Estimates for ideal, clean interfaces

| Formula | Theory | Remark | Work of separation [J/m²] |
|---|---|---|---|
| ZrMo2O8 (20-1) with an AlTi4N3 (0001) overlayer | surrogate r2SCAN+rVV10 | this method failed a lab check: work of separation | 4.41 |
| NiAl(110) on Sc-ended ScB2(0001) (aluminium diboride structure) | surrogate r2SCAN+rVV10 | this method has passed no lab check, and failed one on pairs that react | 3.26 |
| Zr (0001) with a Fe3Si (110) overlayer | surrogate r2SCAN+rVV10 | - | 3.88 |
| Mo2B (001) with a V3B2 (201) overlayer | surrogate r2SCAN+rVV10 | - | 5.62 |